Task: estimate the ML-DFT-r2SCAN result for Al2 Er2 Li2 O10 Te1(1 1 -3) in P21/c, #14 (remark: 4f levels left out).
Answer: E_vac − E_VBM 6.15 eV

Q: What does ML-r2SCAN+rVV10 give for the (101) surface of Rb3Na3Ta2Po2Se6 in C2/c?
A: The E_vac − E_VBM is 4.27 eV.

Q: What does ML-r2SCAN+rVV10 give for ordered Sr0.5Ca0.5O2(1 0 4) in Amm2, #38?
A: The E_vac − E_VBM is 4.34 eV.

Q: What does ML-DFT-r2SCAN give for the (110) surface of HfO2 in Cmcm?
A: The E_vac − E_VBM is 7.14 eV.

Q: What does ML-r2SCAN+rVV10 give for S3 Si1 Sn1(0 0 1) in Pnma, #62?
A: The E_vac − E_VBM is 5.71 eV.

Task: estimate the ML-DFT-r2SCAN result for the (001) surface of Sn2SiO6 in P-1.
Answer: E_vac − E_VBM 8.10 eV

Q: What does ML-r2SCAN+rVV10 give for Al6 Li1 Na1 O15 Si1 Sr3(0 1 0) in P-1, #2?
A: The E_vac − E_VBM is 5.15 eV.

Q: What does ML-DFT-r2SCAN give for I1 N1 Si1(0 1 0) in Pca21, #29?
A: The E_vac − E_VBM is 5.88 eV.

Task: estimate the ML-r2SCAN+rVV10 result for K1 Rh1 Se2(10-11) in R-3m, #166.
Answer: E_vac − E_VBM 3.74 eV

Task: estimate the ML-r2SCAN+rVV10 result for Ba1 Cd3 Se4(1 0 2) in I-42m, #121.
Answer: E_vac − E_VBM 5.44 eV

Q: What does ML-DFT-r2SCAN give for Bi3 Nb1 O7(2 0 1) in C2221, #20?
A: The E_vac − E_VBM is 5.45 eV.

Q: What does ML-DFT-r2SCAN give for Pt16 S15 Sn16(1 1 -1) in P1, #1?
A: The E_vac − E_VBM is 5.06 eV.

Q: What does ML-DFT-r2SCAN give for Ge1 N6 Ti2 Zn3(0 1 0) in Cm, #8?
A: The E_vac − E_VBM is 4.84 eV.

Q: What does ML-r2SCAN+rVV10 give for the (010) surface of La2Si3O9 in P-1?
A: The E_vac − E_VBM is 6.91 eV.

Q: What does ML-DFT-r2SCAN give for Li1 S2 Zn1(1 1 -1) in C2/m, #12?
A: The E_vac − E_VBM is 5.23 eV.

Q: What does ML-DFT-r2SCAN give for the (010) surface of CoGe2N3 in Cc?
A: The E_vac − E_VBM is 4.89 eV.

Task: estimate the ML-DFT-r2SCAN result for La1 O3 Ti1(2-1-12) in P-31m, #162.
Answer: E_vac − E_VBM 2.75 eV

Task: estimate the ML-r2SCAN+rVV10 result for As10 F14 O28 Ti5(1 0 0) in C2/m, #12.
Answer: E_vac − E_VBM 8.92 eV

Q: What does ML-r2SCAN+U give for Fe1 Li8 O6(0 1 -2) in P-1, #2?
A: The E_vac − E_VBM is 4.24 eV.

Q: What does ML-DFT-r2SCAN give for As4 Hg1 In2 Si1(0 0 1) in I-42m, #121?
A: The E_vac − E_VBM is 4.99 eV.

Task: estimate the ML-r2SCAN+rVV10 result for the (01-12) surface of Y2Mn3Te3O18 in R-3c.
Answer: E_vac − E_VBM 6.79 eV

Q: What does ML-DFT-r2SCAN give for Mo2 O8 Zr1(1 0 0) in P213, #198?
A: The E_vac − E_VBM is 8.59 eV.

Q: What does ML-DFT-r2SCAN give for Ba1 Ge1 Li1 O6 Ta1(1 1 0) in F-43m, #216?
A: The E_vac − E_VBM is 6.62 eV.

Q: What does ML-r2SCAN+U give for O3 W1(0 0 1) in P212121, #19?
A: The E_vac − E_VBM is 8.20 eV.